Properties predicted by machine learning for materials that may not exist (not simulated directly)

When CaMnSn2 [#63] is calculated with ML-r2SCAN, the absorption cross section per particle volume (C_abs/V) for a small sphere immersed in water, 400 to 700 nm is 14.7 μm²/μm³.

When La8O3N [C2/m] is calculated with ML-r2SCAN, the absorption cross section per particle volume (C_abs/V) for a small sphere immersed in water, 400 to 700 nm is 34.2 μm²/μm³.

We ran ML-r2SCAN on ordered Zr0.75Ti0.25As0.5P0.5 [#156] and found that its absorption cross section per particle volume (C_abs/V) for a small sphere immersed in water, 400 to 700 nm is 14.4 μm²/μm³.

We ran ML-r2SCAN on ScMgZn [#194] and found that its absorption cross section per particle volume (C_abs/V) for a small sphere immersed in water, 400 to 700 nm is 19.0 μm²/μm³.

We ran ML-r2SCAN on Mg3Ag2Zn2P4 [P-3m1] and found that its absorption cross section per particle volume (C_abs/V) for a small sphere immersed in water, 400 to 700 nm is 5.09 μm²/μm³.

When La5SeS5 [#12] is calculated with ML-r2SCAN, the absorption cross section per particle volume (C_abs/V) for a small sphere immersed in water, 400 to 700 nm is 8.03 μm²/μm³.

We ran ML-r2SCAN on Y5Pb2Hf [#139] and found that its absorption cross section per particle volume (C_abs/V) for a small sphere immersed in water, 400 to 700 nm is 17.3 μm²/μm³.

We ran ML-r2SCAN on NiCa2 [#62] and found that its absorption cross section per particle volume (C_abs/V) for a small sphere immersed in water, 400 to 700 nm is 29.1 μm²/μm³.